Approximate values: calculated results with some random noise added.

Going by approximate r²SCAN, the segregation energy relative to bulk silicon for Sb in place of Ge or Si at the interface of Ge on Si(110) (1.59×10¹⁴ per cm²) should be 0.08 eV.
If you need the energy of the interstitial configuration in the interior of silicon, measured from the primary interface site for Li in an interfacial interstitial site of the Ge-on-Si(110) heterostructure (1.59·10¹⁴ at./cm²), approximate HSE06 gives about 0.06 eV.
For the pair binding energy (energy cost of separating the pair) for neutral pair from neutral constituents of the (F_O–Sn_Zn) defect complex in wurtzite zinc monoxide, approximate HSE06 yields about 1.4 eV.
Checked the approximate r2SCAN with HSE06 band edges n-type barrier height for a Ti2Pd/SiGe(110) Schottky contact (remark: this method failed its lab check) and got about 0.67 eV.
Entry for diffusion of the Sn_Ti-V_Ti complex in hcp titanium: approximate r²SCAN binding energy between a solute atom and a vacancy (positive if favourable) = 0.3 eV.
The entry for B migration by the interstitial mechanism in SnO2 (P42/mnm, rutile, charge +3) records the approximate r²SCAN upper bound on the 3D migration barrier as about 2.61 eV.
Evaluating the migration energy barrier E_mig (for transport at least along [1 1 1]) for diffusion of the C_O-V_O complex in bixbyite indium sesquioxide (neutral charge state) (remark: r2SCAN's barrier changed by -0.36 eV from the smaller supercell to the larger, so it may not be converged in the cell's size) with approximate r²SCAN gives 1.8 eV.
Note that the approximate r²SCAN migration barrier in all three dimensions for migration of the tungsten interstitial in zinc-blende aluminium arsenide (neutral charge state) (remark: At the highest saddle the closed shell isn't the lowest electronic state; If the spin changes on the way, to 2 unpaired electrons, the barrier in r2SCAN could be as low as 2.65 eV) is 3.28 eV.
Approximate HSE06 + spin-orbit coupling | In0.8125Al0.1875As0.0625P0.9375/InP, (001) orientation, at the in-plane lattice constant of InP | CBM of InP relative to In0.8125Al0.1875As0.0625P0.9375 | -0.22 eV
Based on approximate HSE06 + spin-orbit coupling, the CBM of Al0.1875Ga0.8125As0.875P0.125 relative to In0.5Ga0.5As0.1875P0.8125 for In0.5Ga0.5As0.1875P0.8125/Al0.1875Ga0.8125As0.875P0.125 on GaAs(001) is estimated at about 0.14 eV.
Property: segregation energy relative to bulk silicon; system: Cl in an interfacial interstitial site of the Ge-on-Si(001) heterostructure (1.69·10¹⁴ at./cm²) (remark: another sort of site lies lower); approximate r²SCAN value: about -0.1 eV.
Approximate HSE06 + spin-orbit coupling predicts the VBM of In0.625Al0.375As0.5625P0.4375 relative to InP for In0.625Al0.375As0.5625P0.4375/InP, (110) orientation, at the in-plane lattice constant of InP to be about 0.2 eV.
Method: approximate HSE06; property: energy of segregation to the interface from within Si0.5Ge0.5; structure: indium occupying Ge or Si lattice sites at the interface of Si0.5Ge0.5 on (111)-oriented silicon (1.95·10¹⁴ at./cm²) (remark: the alloy is an ordered stand-in); value: about -0.04 eV.
Note that the approximate r²SCAN pair binding energy (energy cost of separating the pair) for Ca_Al⁰ + O_N⁺¹ → (Ca_Al-O_N)⁺¹ for the (Ca_Al–O_N) defect complex in 2H-aluminium nitride is about 1.1 eV.
